ML-DFT (r2SCAN) gives Hf₅In₂Ga₅Ru₅Rh₃ (#139) an interband part of Im ε(ω) at a photon energy of 2 eV of 19.6.